Machine-learning estimates, not calculations

formula & theory & remark & result \\
\hline
La$_2$Hf$_2$O$_7$ (110)/ZrSe$_3$ (001) junction & ML-estimated r2SCAN+rVV10 & - & work of separation (WoS) 0.34 J/m2 \\
CaO (100)/ThNiSn (100) junction & ML-estimated r2SCAN+rVV10 & - & work of separation (WoS) 0.79 J/m2 \\
Pt$_2$Si (101)/BaAl$_2$O$_4$ (10$\bar{1}$0) junction & ML-estimated r2SCAN+rVV10 & this method failed a lab check: work of separation & work of separation (WoS) 1.15 J/m2 \\
ThSe (100)/ZrSi (010) junction & ML-estimated r2SCAN+rVV10 & - & work of separation (WoS) 1.61 J/m2 \\
LaMg$_2$ (100)/ScSe (100) junction & ML-estimated r2SCAN+rVV10 & - & work of separation (WoS) 0.99 J/m2 \\
ZrRh$_3$ (100)/Sr$_3$SnO (100) junction & ML-estimated r2SCAN+rVV10 & - & work of separation (WoS) 2.4 J/m2 \\
Pbcn V2C(010) on Fm-3m Cu(110) & ML-estimated r2SCAN+rVV10 & - & work of separation (WoS) 3.44 J/m2 \\
Ta$_2$B (101)/Ni$_2$Si (101) junction & ML-estimated r2SCAN+rVV10 & - & work of separation (WoS) 4.65 J/m2 \\
Bi$_4$Se$_3$ (0001)/RbLaSe$_2$ (11$\bar{2}$0) junction & ML-estimated r2SCAN+rVV10 & this method failed a lab check: work of separation & work of separation (WoS) 0.37 J/m2 \\
Sb$_2$Te (0001)/NbIr (100) junction & ML-estimated r2SCAN+rVV10 & - & work of separation (WoS) 2.38 J/m2 \\
Ce(111) on Ta2Si(112) (CuAl2 structure) & ML-estimated r2SCAN+rVV10 & this method has passed no lab check, and failed one on pairs that react & interfacial cleavage energy 3.34 J/m2 \\
PdF$_4$ (100)/Si (100) junction & ML-estimated r2SCAN+rVV10 & - & work of separation (WoS) 4.76 J/m2 \\
ThP (100)/Hf$_2$Ge (211) junction & ML-estimated r2SCAN+rVV10 & - & work of separation (WoS) 2.04 J/m2 \\
BaSiN$_2$ (010)/BiTaO$_4$ (010) junction & ML-estimated r2SCAN+rVV10 & - & work of separation (WoS) 0.56 J/m2 \\
Ta$_2$GaC (0001)/Li$_2$CeN$_2$ (0001) junction & ML-estimated r2SCAN+rVV10 & this method failed a lab check: work of separation & work of separation (WoS) 1.09 J/m2 \\
P63/mmc Co(10-10) on P63/mcm Hf5Al3N(10-10) & ML-estimated r2SCAN+rVV10 & - & work of separation (WoS) 3.94 J/m2 \\